Learned estimates of DFT results for known or invented materials (not first-principles results):

ML-r2SCAN with HSE06 band edges gives a phosphorus-on-boron antisite defect (P_B) in Na4Al3BP10 [Pn-3m] (remark: further charges may be stable) an ε(0/-1) − Ev of 1.91 eV.